Estimates for ideal, clean interfaces

## tetragonal Mo5Ge3(100) covered by tetragonal Nb5Si3(100)
ML-r2SCAN+rVV10 results
work of interfacial separation: 3.91 J/m^2

## Pm-3m TmTl(110) on I41/a SrMoO4(001)
ML-r2SCAN+rVV10 results
remark: this method failed a lab check: work of separation
work of interfacial separation: 1.38 J/m^2

## MoSi2-type TaNi2(110) covered by cubic ScB12(100)
ML-r2SCAN+rVV10 results
work of interfacial separation: 4.41 J/m^2

## hexagonal Co(10-10) covered by tetragonal Ta4N5(001)
ML-r2SCAN+rVV10 results
work of interfacial separation: 2.76 J/m^2